Al5O6 in P2_1/m, No. 11 | ML-r²SCAN+U | bulk modulus K: 113 GPa